| formula | space group | system | functional | remark | (0/1−) level relative to the valence band maximum [eV] |
|---|---|---|---|---|---|
| Y3LuO6 | No. 36 | Y vacancy (V_Y) | ML-DFT-HSE06 | further charges may be stable | 1.2 |